# Approximate values from a learned model for possibly hypothetical materials

We ran ML-DFT (r2SCAN) on the (11-20) surface plane of rhombohedral GeNb$_{4}$Se$_{8}$ (R3m, No. 160) and found that its surface formation energy is 0.61 J m⁻².
When the (11-20) surface of GeSe (P63mc) is calculated with ML-DFT (r2SCAN), the surface formation energy is 0.23 J m⁻².
We ran ML-r2SCAN+rVV10 on the (11-26) surface plane of rhombohedral AgS$_{3}$ (R-3m, No. 166) and found that its surface formation energy is 0.32 J m⁻².
We ran ML-DFT (r2SCAN) on the (101) surface plane of tetragonal RbLa$_{2}$C$_{2}$TaO$_{10}$ (P4mm, No. 99) and found that its surface formation energy is 0.61 J m⁻².
When the (11-20) surface plane of hexagonal Ba$_{3}$As$_{2}$Sb (P-62m, No. 189) is calculated with ML-DFT (r2SCAN), the surface formation energy is 0.53 J m⁻².
When the (102) surface plane of tetragonal Fe$_{5}$Ru$_{2}$Ge (P4/nmm, No. 129) is calculated with ML-DFT (r2SCAN), the surface formation energy is 2.25 J m⁻².
We ran ML-r2SCAN+rVV10 on the (11-20) surface of rhombohedral Zr5Ta2CsN8 (R3m) and found that its surface formation energy is 1.83 J m⁻².
When the (110) surface plane of orthorhombic Dy$_{2}$Co$_{3}$B$_{2}$P$_{4}$ (Cmmm, No. 65) is calculated with ML-DFT (r2SCAN), the surface formation energy is 1.48 J m⁻².
When the (0001) surface plane of trigonal CsRbTeF$_{6}$ (P3, No. 143) is calculated with ML-DFT (r2SCAN), the surface formation energy is 0.16 J m⁻².
We ran ML-DFT (r2SCAN) on the (010) surface plane of orthorhombic Ti$_{3}$Si (Cmcm, No. 63) and found that its surface formation energy is 1.99 J m⁻².
We ran ML-r2SCAN+rVV10 on the (010) surface plane of orthorhombic SrGeN$_{2}$ (Cmc2$_{1}$, No. 36) and found that its surface formation energy is 1.03 J m⁻².
We ran ML-DFT (r2SCAN) on the (10-1) surface plane of monoclinic NaSn(HPO$_{4}$)F (P2$_{1}$/c, No. 14) and found that its surface formation energy is 0.29 J m⁻².
We ran ML-DFT (r2SCAN) on the (010) surface plane of orthorhombic Rb$_{3}$NaPb$_{4}$ (Cmcm, No. 63) and found that its surface formation energy is 0.18 J m⁻².
We ran ML-DFT (r2SCAN) on the (112) surface of Ba14La2Tm2Ga3Ni4 (P2/m) and found that its surface formation energy is 0.40 J m⁻².
When the (100) surface of Ca3Fe2O7 (Cmc21) is calculated with ML-r2SCAN+U, the surface formation energy is 0.80 J m⁻².
We ran ML-DFT (r2SCAN) on the (010) surface plane of monoclinic Ti$_{4}$CN (P2$_{1}$/c, No. 14) and found that its surface formation energy is 2.72 J m⁻².